These calculated values have been blurred a little, so none is exact

Q: What does approximate HSE06 give for Cl substituting for C beside a B_Si substitution in 4H-SiC?
A: The fixed-charge binding energy for B_Si(-1) + Cl_C(+2) → B_Si–Cl_C(+1) is 2.44 eV.